The numbers that follow are not calculations or measurements: all are machine-learned estimates of what the specified method would give. Some random noise has been added.

The entry for Te at a site normally held by O directly beside Ag on the Hf sublattice in HfO2 (P21/c) records the ML-estimated HSE06 binding energy (drop in energy from two distant neutral defects to one neutral pair) as about 3.6 eV.
If ML-estimated r2SCAN is used for an interface between NbRh3 and Si(001) containing a single Pt interstitial (remark: an idealized interface), the resulting segregation energy is -2.0 eV.
For the Pt(001)/TiSi2(001) (C54 structure) junction incorporating Zr at 1/3 monolayer coverage (remark: not checked against measurements), the work of separation at the ML-estimated r2SCAN level of theory is about 3.3 J/m2.
Question: For an interstitial Au atom located at the Si(001)/amorphous Al2Hf2O7 boundary (remark: an idealized interface; a learned potential made the glass), what is the segregation energy (final minus initial energy as the dopant leaves the semiconductor interior for the best interface site) in ML-estimated r2SCAN? Answer: -1.14 eV.
When the Ta interstitial next to Re on the Si sublattice in SiGe is treated with ML-estimated HSE06, the pair dissociation energy (energy needed to split the neutral pair into isolated neutral defects) is 2.30 eV.
For a system consisting of a substitutional Sn atom sitting between the PdTe (relaxed from COD 1538227) film and the Si(111) surface (remark: an idealized interface), the ML-estimated r2SCAN dopant segregation energy (best interface site relative to the semiconductor interior, negative if the interface is preferred) is -0.7 eV.
Using ML-estimated r2SCAN, we find that the dopant segregation energy (positive if the dopant prefers the semiconductor interior to every interface site) for Re2P on Si(001) with a single Te atom replacing Si at the interface (remark: an idealized interface) is -1.4 eV.
Modelling an interface between YGa2 (relaxed from COD 1523117) and SiGe(110) containing a single P atom replacing Si (remark: an idealized interface) with ML-estimated r2SCAN, one finds that the segregation energy is -1.38 eV.
Note on the Co interstitial trapped at the Ga vacancy in Ga2O3: pair binding energy (neutral charge states, negative if unbound) with ML-estimated HSE06 is 9.8 eV.
Within ML-estimated HSE06, the pair binding energy (neutral charge states, negative if unbound) for GaP containing the O interstitial and one Cr atom in an interstitial position as nearest neighbours comes to about 1.52 eV.
Result for Cl at a site normally held by O and an extra Fe atom between lattice sites in adjacent positions in the hafnon, HfSiO4 lattice (remark: all defects neutral), ML-estimated HSE06 level, binding energy: about -0.90 eV.
The short answer is that the ML-estimated HSE06 total complex binding energy (summed formation energies of the neutral constituents minus that of the neutral cluster) for a monovacancy with one As and two In substituted in its first shell in Si (Fd-3m) is 4.9 eV.
The ML-estimated HSE06 value of the total binding energy (neutral cluster relative to all its separate neutral parts, positive if bound) for the dopant-decorated vacancy Sb2B2V in Si is about 4.8 eV.
